Rough figures, taken from calculations and perturbed at random.

The approximate r2SCAN+rVV10 with HSE06 band edges valence band discontinuity ΔEv (positive if higher in the film) for RbAlF4 (001) with a GeSb2Te4 (0001) overlayer is about 3.3 eV.
What does approximate r2SCAN+rVV10 with HSE06 band edges give for the valence band discontinuity ΔEv (positive if higher in the film) of GaP (110) with an Y2O3 (110) overlayer? -2.70 eV.
Method: approximate r2SCAN+rVV10 with HSE06 band edges; property: valence band discontinuity ΔEv (positive if higher in the film); structure: WSe2 (0001) with a trigonal La2O3 (0001) overlayer; value: about -1.4 eV.
The approximate r2SCAN+rVV10 with HSE06 band edges data give the valence band discontinuity ΔEv (positive if higher in the film) for Fd-3m C(100) on Pmc21 AlGaN2(110) [wurtzite (10-10)] as 1.44 eV.
Next is Cs2P3 (100) with a ferroelectric orthorhombic HfO2 (110) overlayer, where approximate r2SCAN+rVV10 with HSE06 band edges puts the valence band discontinuity ΔEv (positive if higher in the film) at -3.3 eV.
[approximate r2SCAN+rVV10 with HSE06 band edges] The valence band discontinuity ΔEv (positive if higher in the film) for Ga2S3 (010) with an AgScO2 (11-20) overlayer is -1.33 eV.
For a system consisting of ZnSnP2 (100) with a BaSrTi2O6 (110) [perovskite (100)] overlayer, the approximate r2SCAN+rVV10 with HSE06 band edges valence band discontinuity ΔEv (positive if higher in the film) is about -2.25 eV.
Approximate r2SCAN+rVV10 with HSE06 band edges puts the valence band discontinuity ΔEv (positive if higher in the film) for GaSb (110) with a Dy2O3 (110) overlayer (remark: 4f levels left out) at about -2.9 eV.
With the approximate r2SCAN+rVV10 with HSE06 band edges functional, the valence band discontinuity ΔEv (positive if higher in the film) for rhombohedral MoS2 (0001) with a CaCd2P2 (0001) overlayer works out to about 0.2 eV.
Note that the approximate r2SCAN+rVV10 with HSE06 band edges valence band discontinuity ΔEv (positive if higher in the film) for GdAlO3 (100) with a SrZrN2 (10-14) overlayer (remark: 4f levels left out) is about 3.10 eV.
